Machine-learning estimates, not calculations

ML-estimated HSE06 run on wurtzite ZnO, P_Zn-Zn_i complex finished: pair binding energy (P_Zn(+1) + Zn_i(+2) → P_Zn–Zn_i(+3)) = -0.42 eV
ML-HSE06 run on ceria (CeO2) (Fm-3m), Cu interstitial with one In atom in place of a host Ce atom as its nearest neighbour finished: binding energy of the pair in charge state -2 = 0.58 eV
surrogate HSE06 run on diamond, Be occupying one C site paired with one Co atom in an interstitial position at nearest-neighbour distance finished: binding energy (positive if they attract) (Fermi level at the conduction band's bottom) = 1.99 eV
surrogate HSE06 run on bixbyite In2O3 (Ia-3), complex of a H atom at an interstitial site and a H interstitial finished: binding energy (positive if they attract) (H_i(+1) + H_i(+1) → H_i–H_i(+2)) = -0.28 eV